ML estimates for known or invented materials

With ML-r2SCAN, we obtain for Cu2SiO4 (I41/a) an average electron effective mass of 10.4 m_0.

Calculations on Cs2Y2ZrSe6 (C2/m) with ML-r²SCAN+rVV10 yield an average electron effective mass of 0.71 m_0.

Calculations on Cs2Pb3Br8 (C2/m) with ML-r²SCAN+rVV10 yield an average electron effective mass of 0.69 m_0.

Calculations on Li3LaZn3Sn6As12 (P63) with ML-r²SCAN+rVV10, without spin-orbit coupling, over all directions yield an average electron effective mass of 0.095 m_0.

Calculations on Ta4Mn2O11 (C2) with ML-r2SCAN yield an average electron effective mass of 2.8 m_0.

Calculations on ordered InSe0.5S2.5 (P1) with ML-r²SCAN+rVV10, without spin-orbit coupling, over all directions yield an average electron effective mass of 1.08 m_0.

With ML-r²SCAN+rVV10, we obtain for C14H26F2O12Mg (P4/n) an average electron effective mass of 6.0 m_0.

Calculations on Pb2P2S6 (P21/c) with ML-r2SCAN yield an average electron effective mass of 0.78 m_0.

Calculations on NaGdNb9Se3Cl25 (P21/c) with ML-r²SCAN+rVV10 yield an average electron effective mass of 12.0 m_0.

With ML-r2SCAN, we obtain for LiGdW2O8 (P2/c) an average electron effective mass of 6.0 m_0.

With ML-r²SCAN+rVV10, we obtain for LiGaSe2 (Pmc21) an average electron effective mass of 0.236 m_0.

Calculations on CsKAgTeBr (Cmc21) with ML-r²SCAN+rVV10 yield an average electron effective mass of 0.250 m_0.